# Surrogate-model predictions for known or invented materials

Compound & Method & Ideal work of separation (unrelaxed) [J m-2] \\
\hline
1L-PdSe2 supported on PdBi2 & ML-r2SCAN+rVV10 & 0.4 \\
1L-MoSe2 supported on Ti(10-10) & ML-r2SCAN+rVV10 & 2.8 \\
monolayer InSe on NiSi2(110) & ML-r2SCAN+rVV10 & 0.3 \\
1L-Sb2Te3 supported on IrO2(110) & ML-r2SCAN+rVV10 & 1.4 \\
monolayer Sb2Te3 on Ta(100) & ML-r2SCAN+rVV10 & 4.8 \\
1L-WSi2N4 supported on Rh(110) & ML-r2SCAN+rVV10 & 0.8 \\
1L-ZrSe3 supported on Cu(100) & ML-r2SCAN+rVV10 & 1.6 \\
1L-MoSi2N4 supported on Ir(111) & ML-r2SCAN+rVV10 & 0.5 \\
1L-ZrS2 supported on NbC(100) & ML-r2SCAN+rVV10 & 1.1 \\
1L-WSe2 supported on IrO2(110) & ML-r2SCAN+rVV10 & 0.5 \\
1L-SnSe2 supported on TiN(100) & ML-r2SCAN+rVV10 & 1.2 \\
1L-SnS supported on Ru(0001) & ML-r2SCAN+rVV10 & 2.3 \\
1L-PtSe2 supported on NbN(100) & ML-r2SCAN+rVV10 & 1.5 \\
1L-MoTe2 supported on Bi(01-12) & ML-r2SCAN+rVV10 & 0.4 \\
1L-SnS2 supported on ZrC(100) & ML-r2SCAN+rVV10 & 0.9 \\
1L-arsenene supported on HfN(100) & ML-r2SCAN+rVV10 & 1.7 \\
1L-GeS supported on Ag(100) & ML-r2SCAN+rVV10 & 0.8 \\
1L-Bi2Se3 supported on CuZn(110) & ML-r2SCAN+rVV10 & 1.0 \\
1L-MoSSe (Se side down) supported on ZrSiSe & ML-r2SCAN+rVV10 & 0.3 \\
1L-MoSSe (S side down) supported on Sb(0001) & ML-r2SCAN+rVV10 & 0.3 \\
1L-Sb2Te3 supported on Nb(110) & ML-r2SCAN+rVV10 & 3.7 \\
monolayer InSe on ZrC(100) & ML-r2SCAN+rVV10 & 0.5 \\
1L-PtTe2 supported on Sn(100) & ML-r2SCAN+rVV10 & 0.5 \\
1L-PtTe2 supported on VS2 & ML-r2SCAN+rVV10 & 0.3 \\